Ni5MnSe12 (C2/m) | ML-r²SCAN+rVV10 | highest plasma frequency 2.5 eV